Surrogate-model predictions

Calculations on orthorhombic Pd$_3$S(001) covered by tetragonal Hf$_3$Ge(100) with ML-r2SCAN+rVV10 yield a work of separation W$_{sep}$ of 4.32 J/m2. Calculations on AgMg(110) in contact with GaPO$_4$(01$\bar{1}$2) with ML-r2SCAN+rVV10 (remark: this method failed a lab check: a work of adhesion's change between two substrates) yield a work of separation W$_{sep}$ of 1.35 J/m2. With ML-r2SCAN+rVV10, we obtain for P4/mmm MnPt(001) on P6/mmm YCu5(10-10) a work of separation W$_{sep}$ of 3.37 J/m2. Calculations on rhombohedral CaCN$_2$(01$\bar{1}$2) covered by cubic YIr$_2$(111) with ML-r2SCAN+rVV10 (remark: this method failed a lab check: work of separation) yield a work of separation W$_{sep}$ of 1.22 J/m2.